{"formula": "AlₓGa₁₋ₓAs (x = 0.6875)/AlAs₁₋ₓPₓ (x = 0.5625) interface, (001) orientation, at the in-plane lattice constant of GaAs", "xc": "ML-HSE06 with spin–orbit coupling", "remark": "this method failed a lab check", "CBO (AlAs₀.₄₃₇₅P₀.₅₆₂₅ − Al₀.₆₈₇₅Ga₀.₃₁₂₅As) [eV]": -0.4}